Machine-learning estimates, not calculations

{"compound": "hafnon (HfO4Si)", "system": "defect pair of a tin atom occupying a silicon lattice site and a selenium atom occupying an oxygen lattice site (SnSi–SeO)", "method": "estimated HSE06 hybrid DFT", "pairing energy (Se_O^{×} + Sn_Si′′ -> (Se_O–Sn_Si)′′, energy cost of separating the pair) [eV]": 0.92}
{"compound": "N2OSi2", "space_group": "Cmc2_1", "system": "defect pair of an interstitial beryllium atom and a fluorine atom occupying an oxygen lattice site (Be_i–F_O)", "method": "ML-predicted HSE06 hybrid DFT", "pairing energy (neutral pair from neutral constituents, energy cost of separating the pair) [eV]": 2.16}
{"compound": "cubic In2O3", "system": "defect pair of a gallium atom occupying an indium lattice site and a calcium atom occupying an indium lattice site (GaIn–CaIn)", "method": "ML-estimated HSE06 hybrid DFT", "pairing energy (Ca_In^{×} + Ga_In^{×} -> (Ca_In–Ga_In)^{×}, energy cost of separating the pair) [eV]": 0.36}
{"compound": "bcc Nb", "space_group": "Im-3m", "system": "interstitial helium (He_i) diffusion", "method": "ML-estimated r2SCAN meta-GGA", "migration barrier [eV]": 0.14}
{"compound": "3C-CSi", "system": "defect pair of a copper atom occupying a silicon lattice site and carbon on the silicon site (CuSi–CSi)", "method": "ML-estimated HSE06 hybrid DFT", "pairing energy (neutral pair from neutral constituents, energy cost of separating the pair) [eV]": 0.37}
{"compound": "α-Al2O3", "space_group": "R-3c", "system": "Na on Al's site next to S on O's site", "method": "ML-estimated HSE06 hybrid DFT", "remark": "shallow levels aren't counted", "trap depth Ec − Et (2+/3+) [eV]": 6.95}
{"compound": "low quartz (O2Si)", "system": "defect pair of a sulfur atom occupying an oxygen lattice site and oxygen on the silicon site (SO–OSi)", "method": "ML-HSE06 hybrid DFT", "remark": "shallow levels aren't counted", "trap level Et − Ev (0/1+) [eV]": 2.07}
{"compound": "rutile GeO2", "space_group": "P4_2/mnm", "system": "V_Ge-mediated Ca_Ge diffusion, charge state -6", "method": "estimated r2SCAN meta-GGA", "migration barrier [eV]": 2.53}
{"compound": "monoclinic O2Zr", "space_group": "P2_1/c", "system": "defect pair of an interstitial copper atom and a magnesium atom occupying a zirconium lattice site (Cu_i–Mg_Zr)", "method": "ML-estimated HSE06 hybrid DFT", "pairing energy (Mg_Zr′′ + Cu_i^{••} -> (Mg_Zr–Cu_i)^{×}, energy cost of separating the pair) [eV]": 1.67}
{"compound": "diamond cubic Si", "system": "defect pair of tin on a lattice site and scandium on a lattice site (SnSi–ScSi)", "method": "ML-HSE06 hybrid DFT", "pairing energy (neutral pair from neutral constituents, energy cost of separating the pair) [eV]": 0.25}
{"compound": "β-N4Si3", "space_group": "P6_3/m", "system": "defect pair of an interstitial carbon atom and a hafnium atom occupying a silicon lattice site (C_i–Hf_Si)", "method": "ML-estimated HSE06 hybrid DFT", "pairing energy (Hf_Si^{×} + C_i′′ -> (Hf_Si–C_i)′′, energy cost of separating the pair) [eV]": 1.45}
{"compound": "wurtzite GaN", "space_group": "P63mc", "system": "Hf on Ga's site next to Hf on Ga's site", "method": "ML-HSE06 hybrid DFT", "pairing energy (neutral pair from neutral constituents, energy cost of separating the pair) [eV]": -0.17}